an amorphous SiO2/HfO2 gate stack with 50% W–50% Y oxide dipole layer was studied in ML-DFT-r2SCAN (remark: a learned potential made the glass; this method failed a lab check; the HfO2 is largely crystalline), where its threshold shift equals -0.237 V.

Within ML-HSE06 + spin-orbit coupling, ZnS0.625Te0.375/GaAs on Ge(110) (remark: this method failed a lab check) is found to have a hole barrier from the first layer into the second of -0.53 eV.

Within ML-DFT-r2SCAN, AlZn2In3 (No. 65) is found to have an estimated band gap of 0.00 eV.

Within ML-r2SCAN+rVV10, BeMgSi2P4 (No. 82) is found to have a shear modulus of 50 GPa.

Cd2In2H2AuS5Cl3 (No. 31) was studied in ML-r2SCAN+rVV10, where its hole mass equals 2.16 m_e.

Within ML-r2SCAN with HSE06 band edges, a gallium vacancy defect in CoGa3Ge6N12 (No. 215) (under the most favorable growth conditions for the defect) (remark: further charges may be stable) is found to have a formation energy with Fermi level in mid gap of 6.36 eV.

The (21-30) surface of Nb2Fe3Ge (P63/mmc) was studied in ML-DFT-r2SCAN, where its work function equals 4.11 eV.

Within ML-r2SCAN+U, PdPbLi4O6 (No. 5) is found to have a hole mass of 2.92 m_e.

Within ML-r2SCAN+rVV10, monolayer ZrSe2 on TiN(100) is found to have a unrelaxed work of separation of 1.00 J/m².

amorphous Si64N24O12 at 2.264 g/cm³ was studied in ML-DFT-r2SCAN (remark: a learned potential made the glass), where its static dielectric constant equals 11.5.

Within ML-RPBE, a (100)-oriented surface of Zn2Cu (No. 123) is found to have an adsorption energy of O by RPBE of 0.29 eV.

A (0001)-oriented surface of Bi2Pb4S7 (No. 166) was studied in ML-r2SCAN+rVV10, where its surface energy equals 0.15 J/m2.

Pnma PtSi(011) on Fm-3m CrN(100) was studied in ML-r2SCAN+rVV10 with HSE06 band edges (remark: this method failed a lab check), where its electron barrier equals 0.39 eV.

Within ML-DFT-r2SCAN, Zn3P (No. 25) is found to have a plasma frequency of 5.97 eV.

Within ML-DFT-r2SCAN, Ni3CuZn4Sm3LaGe8 (No. 1) is found to have a plasma frequency of 3.18 eV.

Al8Mg7CuF40 (No. 2) was studied in ML-DFT-r2SCAN, where its shear modulus equals 52 GPa.

Within ML-DFT-r2SCAN, AlZr2Sc3 (No. 65) is found to have a shear modulus of 40.0 GPa.

a film of RbO(011) on InSb(100) was studied in ML-r2SCAN+rVV10 with HSE06 band edges, where its valence offset (film less substrate) equals -0.38 eV.

an amorphous SiO2/HfO2 gate stack with 75% Mo–25% Y oxide dipole layer was studied in ML-DFT-r2SCAN (remark: a learned potential made the glass; this method failed a lab check; the HfO2 is largely crystalline), where its threshold shift equals -0.256 V.

Within an ML model of a learned potential, S-As-Se glass (37 at.% As and 9 at.% Se, balance S) is found to have a density of 3.10 g/cm³.

Within an ML model of a dielectric-dependent hybrid + spin-orbit coupling, LaxBi1−xInO3 (x = 0.5)/CaSnO3, (001) orientation, at the in-plane lattice constant of KTaO3 (remark: this method failed a lab check) is found to have an electron barrier from the first layer into the second of -0.77 eV.

BaCuScTeSe2 (Cmcm) was studied in ML-r2SCAN and r2SCAN+rVV10, where its electronic permittivity equals 8.2.

a film of ZrGeTe4(010) on rhombohedral InSe(0001) was studied in ML-r2SCAN+rVV10 with HSE06 band edges, where its valence offset (film less substrate) equals 0.90 eV.

Nb2S9 (No. 155) was studied in ML-DD-RSH-CAM with spin-orbit coupling, where its estimated band gap equals 2.59 eV.